These calculated values have been blurred a little, so none is exact.

Entry for Ge migration by the interstitial mechanism in SnO (P4/nmm, tetragonal, charge +2): approximate r2SCAN upper-bound migration barrier for 3D percolation = 1.41 eV.
The approximate r2SCAN upper-bound migration barrier for 3D percolation for Alᵢ migration in orthorhombic disilicon dinitride oxide (charge state +3) is about 4.1 eV.
The predicted upper-bound migration barrier for 3D percolation for Sb migration by the interstitial mechanism in Ga2O3 (C2/m, β-phase, charge +3), using approximate r2SCAN, is about 2.09 eV.
Property: upper-bound migration barrier for 3D percolation; system: Pᵢ migration in fluorite-type calcium fluoride (charge state -1); approximate r2SCAN value: 0.39 eV.
